Please note that all values here are machine-learned estimates of the indicated method's results, not actual calculations or measurements. Some random noise has been added.

For the binding energy (positive if they attract) (between neutral defects) for Bi on F's site next to Sc on Ca's site in CaF2 (Fm-3m), the ML-hybrid DFT (HSE06) value is 3.9 eV.
For the H–Zn complex (H_As–Zn_i) in CuAu-type InGaAs2 (ordered alloy phase), the binding energy Eb (neutral pair from neutral constituents, positive if bound) expected from ML-hybrid DFT (HSE06) is about 1.7 eV.
According to ML-hybrid DFT (HSE06), the E$_{b}$ (> 0 is attractive) for neutral pair from neutral constituents for the complex formed by niobium substituting for molybdenum and manganese substituting for molybdenum in 2H-MoS$_{2}$ equals 0.3 eV.
Modelling a nearest-neighbor Sn_W–C_W pair in 2H-tungsten diselenide (P63/mmc) with ML-hybrid DFT (HSE06), one finds that the binding energy of the complex (neutral defects, energy cost of separating the pair) is 1.0 eV.
Question: For the (Scᵢ + Cu_{Cd}) complex in cubic cadmium(II) telluride, what is the Eb (neutral pair from neutral constituents, positive if bound) in ML-hybrid DFT (HSE06)? Answer: 2.0 eV.
At the ML-hybrid DFT (HSE06) level, the binding energy (positive if they attract) (between neutral defects) for a P atom occupying a Ti lattice site paired with Ni at an interstitial site in tetragonal strontium titanate (I4/mcm, No. 140) is 1.3 eV.
If ML-hybrid DFT (HSE06) is used for the H-Pt pair (Hᵢ–Pt_{W}) in 2H-WSe₂, the resulting binding energy of the complex (neutral pair from neutral constituents, energy released on pairing) is 1.5 eV.
The ML-hybrid DFT (HSE06) functional places the binding energy (positive if they attract) (between neutral defects) for a Fe dopant on an Al site next to an interstitial B atom (Fe_Al–B_i) in alpha-aluminum(III) oxide (R-3c) at 3.8 eV.
Property: binding energy Eb for neutral pair from neutral constituents (positive = bound); system: a vacancy–H defect pair (V_La–H_i) in hexagonal lanthanum oxide; ML-hybrid DFT (HSE06) value: 4.32 eV.
If you need the binding energy E_b for neutral defects (isolated defects minus complex) for Au on Ti's site next to Si on Ti's site in anatase TiO2 (I41/amd), ML-hybrid DFT (HSE06) gives about 0.46 eV.
